| crystal | theory | remark | density [g/cm³] |
|---|---|---|---|
| amorphous Zn0.49Te0.28S0.16Sb0.07 | ML-r2SCAN+rVV10 | a learned potential made the glass | 5.19 |